Estimates from a network trained on simulations (not first-principles results)

With ML-DFT-r2SCAN, we obtain for orthorhombic Cu4Co2Sr3P6 (Pmma) a shear modulus of elasticity of 48.2 GPa. Calculations on one magnesium and one molybdenum atom with their lattice sites swapped in cubic Mg24Mo5 (I-43m) (charge: 0) with ML-DFT-r2SCAN yield a formation energy of a close antisite pair of 1.04 eV. Calculations on a neutral C-site vacancy in monoclinic TiHf5C6 (C2/m) (at the C-rich extreme) with ML-DFT-r2SCAN yield a formation energy E_f of 1.01 eV. With ML-r²SCANh, we obtain for monoclinic BeHg2Te3 (Cc) a high-frequency relative permittivity of 9.8. With ML-DFT-r2SCAN, we obtain for a-Si-B-O-N (cation ratio Si:B = 82:18, N/(N+O) = 0.3) (remark: a learned potential made the glass) a static dielectric constant of 4.76. With ML-DFT-HSE06, we obtain for S-site As in monoclinic ScAgCaS3 (P21/m) (remark: further charges may be stable) a (−/0) defect level above the top of the valence band of 0.28 eV. Calculations on monoclinic ThRb2Cs2S4 (C2/c) with ML-DFT-r2SCAN yield a conduction-band effective mass of 0.75 m₀. With an ML model of a dielectric-dependent hybrid + SOC, we obtain for the LaScO3/KTaO3 interface on BaSn0.5Ge0.5O3(001) (remark: this method failed a lab check) a band offset VBM(LaScO3) − VBM(KTaO3) of 0.05 eV. Calculations on monoclinic Zr2CuO5 (P21/c) with ML-PBEsol+U (remark: without LO-TO splitting) yield a highest-frequency Γ mode without LO–TO splitting of 725 cm⁻¹. Calculations on a two-layer Ag2IF(H2O) slab with ML-r²SCAN+rVV10 (remark: this method failed a lab check) yield a separation energy per unit area of 0.568 J/m2. With ML-DFT-r2SCAN, we obtain for trigonal Pd2Li6Si (P-3m1) a room-temperature resistivity of 17.7 uOhm cm. With ML-DFT-r2SCAN, we obtain for O solute in Pd at 500 K a grain boundary segregation free energy of -0.58 eV. Calculations on Sc8InAg7PdAu7 (R-3m) with ML-DFT-r2SCAN yield a B0 of 108 GPa. With ML-DFT-HSE06, we obtain for monoclinic ScMg4Y3Ca8O24 (C2/m) an estimated energy band gap of 5.02 eV. With an ML model of a learned potential, we obtain for a-AlSiTiOx (Al:Si:Ti = 50:44:6) a mass density of 2.53 g/cm3. With ML-r²SCAN+rVV10 with HSE06 band edges, we obtain for Ni(111) on top of baryte-structured BaSO4(001) an n-type Schottky barrier height of 4.10 eV.